amorphous SiO2/HfO2 gate stack with 50% Tb–50% Pa oxide dipole layer by ML-r²SCAN (remark: a learned potential made the glass; this method failed a lab check; the HfO2 is largely crystalline) → threshold shift -0.197 V
ReZr3N6 in No. 36, (130) slab by ML-r²SCAN → work function 3.64 eV
CoYSi2 in No. 63 by ML-r²SCAN → mean linear thermal expansion at 300 K 9.0 ppm/K
film of Nb (110) on V3N5 (001) [Cmcm] by ML-r2SCAN+rVV10 with HSE06 band edges (remark: this method failed a lab check) → electron barrier 0.12 eV
interface of SrHf0.75Sn0.25O3 with Ba0.5Pb0.5Sn0.25Ti0.75O3 (substrate: PbSnO3(001)) by an ML model of a dielectric-dependent hybrid+SOC (remark: this method failed a lab check) → hole barrier from the first layer into the second -1.10 eV
monolayer PtS2/VTe2 interface by ML-r2SCAN+rVV10 with HSE06 band edges (remark: this method failed a lab check) → electron barrier 0.74 eV
amorphous Zr0.6Hf0.4O2 on monolayer MoS2 by ML-r2SCAN with hybrid band edges (remark: a learned potential made the glass; this method failed a lab check) → electron barrier 1.99 eV
HgAg2SiSe2S2 in No. 31, (230) slab by ML-r²SCAN → ionization potential 5.59 eV
gallium sesquioxide in No. 12, substitutional Mg impurity at the Ga site (Mg_Ga) by ML-PBE0 (remark: further charges may be stable) → transition level above valence band (0/-1) 1.32 eV
Co9ZrGe4 in No. 140, (101) slab by ML-r²SCAN → surface energy 1.82 J/m²
elemental antimony in No. 166, tantalum dissolved at low concentration by ML-r2SCAN+rVV10 → heat of solution from its element 2.27 eV
film of Au (111) on CsICl2 (01-12), fit 3 by ML-r2SCAN+rVV10 with HSE06 band edges (remark: this method failed a lab check) → electron barrier 1.36 eV